Rough figures, taken from calculations and perturbed at random.

For PtSeS on HfSeS, we find the approximate r2SCAN+rVV10 with HSE06 band edges conduction band offset ΔE_c (positive if lower in HfSeS) to be -0.01 eV.
Result for P3221 SiO2(01-11) on F-43m CdS(110), approximate r2SCAN+rVV10 with HSE06 band edges level, conduction band offset ΔE_c (positive if lower in CdS): 3.55 eV.
For the pairing energy (neutral pair from neutral constituents, energy released on pairing) of a nearest-neighbor Be_{Ga}–Li_{i} pair in alpha-gallium(III) nitride, approximate HSE yields about 3.71 eV.
System: Al on La's site next to a vacancy of La in hexagonal La2O3 (P-3m1) (remark: the host may rearrange around Al_La–v_La(0); Al_La–v_La can rearrange into a lower defect; the host may rearrange around v_La(0)); functional: approximate HSE; pairing energy (neutral pair from neutral constituents, energy released on pairing): -0.17 eV.
